Rough figures, taken from calculations and perturbed at random.

The approximate PBE0 functional places the pairing energy (positive if bound) for Sc_Mg⁰ + V_O⁰ → (Sc_Mg-V_O)⁰ for the vacancy–Sc complex (VO–ScMg) in periclase (magnesia) at about 0.5 eV.
Going by approximate r2SCAN+rVV10, the separation work for Pm-3m Rb3AuO(110) on Pbca ZnAs(010) should be 0.3 J/m².
The approximate hybrid DFT (HSE06) number for the highest solute-jump saddle-point energy Esp of Se migration by the vacancy mechanism in SiC (P63mc, 4H, on Si's site, paired with a vacancy of Si, charge -2) is 5.0 eV.
Turning to Al hopping between interstitial positions in anatase titania (I4_1/amd, q = +3), the approximate hybrid DFT (HSE06) migration barrier for 3D diffusion amounts to 1.3 eV.
At the approximate r2SCAN+rVV10 with HSE06 band edges level, the barrier height for holes going from Sr3P2O8 to Li3Sb for R-3m Sr3P2O8(0001) on Fm-3m Li3Sb(111) is about -5.15 eV.
For reference, the approximate r2SCAN with HSE06 band edges n-type barrier height for La on Cd2SeTe(001) (remark: this method failed a lab check: a barrier's change between two contacts on one III–V crystal; this method failed a lab check: a barrier's change between two nitrides or other such compounds on Si or Ge) is -0.2 eV.
